Machine-learning estimates, not calculations

{"compound": "α-Ga (111)/inverse perovskite K3AuO (110) interface", "method": "ML-predicted r²SCAN+rVV10", "remark": "this method failed a lab check: work of separation", "work of separation W_sep [J m-2]": 1.04}
{"compound": "Fm-3m MnO(100) on Pnnm RuSb2(110)", "method": "ML-predicted r²SCAN+rVV10", "work of separation W_sep [J m-2]": 0.79}
{"compound": "cubic TmMg (100)/cubic ScSe (100) interface", "method": "ML-predicted r²SCAN+rVV10", "work of separation W_sep [J m-2]": 1.87}
{"compound": "cubic CdS (111)A/rhombohedral Bi2Se3 (0001) interface", "method": "ML-predicted r²SCAN+rVV10", "work of separation W_sep [J m-2]": 0.35}
{"compound": "3C-Ag (111)/tetragonal KAlF4 (102) interface", "method": "ML-predicted r²SCAN+rVV10", "remark": "this method failed a lab check: work of separation", "work of separation W_sep [J m-2]": 0.25}
{"compound": "hexagonal Hf (10-11)/cubic ScAl3 (110) interface", "method": "ML-predicted r²SCAN+rVV10", "work of separation W_sep [J m-2]": 3.36}
{"compound": "cubic CeO2 (110)/tetragonal BiOI (001) interface", "method": "ML-predicted r²SCAN+rVV10", "work of separation W_sep [J m-2]": 0.32}
{"compound": "Cu (111)/SrO (001) interface", "method": "ML-predicted r²SCAN+rVV10", "remark": "this method failed a lab check: a work of adhesion's change between two substrates", "work of separation W_sep [J m-2]": 0.9}
{"compound": "cubic SiGe (110)/ReO3-type ScF3 (100) interface", "method": "ML-predicted r²SCAN+rVV10", "work of separation W_sep [J m-2]": 0.95}
{"compound": "orthorhombic ScAlO3 (110)/rhombohedral MnTiO3 (0001) interface", "method": "ML-predicted r²SCAN+rVV10", "work of separation W_sep [J m-2]": 1.96}
{"compound": "B2 ThTe (100)/face-centered cubic Al (100) interface", "method": "ML-predicted r²SCAN+rVV10", "work of separation W_sep [J m-2]": 3.14}
{"compound": "Cu(001) on Si-ended Mo5Si3(110) (W5Si3 structure)", "method": "ML-predicted r²SCAN+rVV10", "remark": "this method has passed no lab check, and failed one on pairs that react", "work of separation W_sep [J m-2]": 3.18}
{"compound": "C49 ZrSi2 (001)/orthorhombic CaBr2 (010) interface", "method": "ML-predicted r²SCAN+rVV10", "remark": "this method failed a lab check: work of separation", "work of separation W_sep [J m-2]": 0.41}
{"compound": "CsCl-type TbMg (110)/cubic BaZrO3 (110) interface", "method": "ML-predicted r²SCAN+rVV10", "remark": "this method failed a lab check: work of separation", "work of separation W_sep [J m-2]": 1.62}
{"compound": "P-31m SrSb2O6(11-20) on R-3m Ge4As2Te7(0001)", "method": "ML-predicted r²SCAN+rVV10", "work of separation W_sep [J m-2]": 0.42}
{"compound": "cubic Mo3Si (110)/trigonal SiO2 (01-11) interface", "method": "ML-predicted r²SCAN+rVV10", "remark": "this method failed a lab check: work of separation", "work of separation W_sep [J m-2]": 2.62}
{"compound": "CrSi2-type TaGe2 (10-11)/tetragonal Sn (110) interface", "method": "ML-predicted r²SCAN+rVV10", "work of separation W_sep [J m-2]": 1.88}
{"compound": "tetragonal TaO2 (100)/cubic PrB6 (111) interface", "method": "ML-predicted r²SCAN+rVV10", "work of separation W_sep [J m-2]": 1.44}
{"compound": "cubic TaN (100)/cubic LaMg (100) interface", "method": "ML-predicted r²SCAN+rVV10", "work of separation W_sep [J m-2]": 1.9}
{"compound": "tetragonal Zr2Si (001)/PbFCl-type LaSF (001) interface", "method": "ML-predicted r²SCAN+rVV10", "remark": "this method failed a lab check: work of separation", "work of separation W_sep [J m-2]": 2.24}
{"compound": "rhombohedral MoB2 (10-14)/cubic Li2Te (111) interface", "method": "ML-predicted r²SCAN+rVV10", "remark": "this method failed a lab check: work of separation", "work of separation W_sep [J m-2]": 0.91}
{"compound": "cubic LaPb3 (110)/cubic Mg2Sn (110) interface", "method": "ML-predicted r²SCAN+rVV10", "remark": "this method failed a lab check: work of separation", "work of separation W_sep [J m-2]": 1.38}
{"compound": "tetragonal NbAs (001)/cubic BeS (100) interface", "method": "ML-predicted r²SCAN+rVV10", "remark": "this method failed a lab check: work of separation", "work of separation W_sep [J m-2]": 2.73}
{"compound": "rhombohedral LiPb (10-11)/D8m W5Si3 (100) interface", "method": "ML-predicted r²SCAN+rVV10", "work of separation W_sep [J m-2]": 2.05}
{"compound": "Fm-3m ErSb(100) on Pnma IrSi(101)", "method": "ML-predicted r²SCAN+rVV10", "work of separation W_sep [J m-2]": 1.77}
{"compound": "cubic LiBr (110)/tetragonal SnO (001) interface", "method": "ML-predicted r²SCAN+rVV10", "work of separation W_sep [J m-2]": 0.28}
{"compound": "Re (0001)/LaAlO3 (10−14) interface", "method": "ML-predicted r²SCAN+rVV10", "remark": "this method failed a lab check: a work of adhesion's change between two substrates", "work of separation W_sep [J m-2]": 1.5}
{"compound": "orthorhombic Ni2Si (100)/orthorhombic CaAg (111) interface", "method": "ML-predicted r²SCAN+rVV10", "work of separation W_sep [J m-2]": 2.5}
{"compound": "Pm-3m LaSn3(100) on Pm-3m ScPt(110)", "method": "ML-predicted r²SCAN+rVV10", "work of separation W_sep [J m-2]": 1.94}
{"compound": "CuAu (101)/tungsten carbide-structured TaN (10−10) interface", "method": "ML-predicted r²SCAN+rVV10", "remark": "this method has passed no lab check, and failed one on pairs that react", "work of separation W_sep [J m-2]": 1.37}
{"compound": "I41md TaAs(103) on Fm-3m NbC(100)", "method": "ML-predicted r²SCAN+rVV10", "work of separation W_sep [J m-2]": 1.15}
{"compound": "Pt(111) on CoSi(110) (FeSi structure)", "method": "ML-predicted r²SCAN+rVV10", "remark": "this method has passed no lab check, and failed one on pairs that react", "work of separation W_sep [J m-2]": 3.97}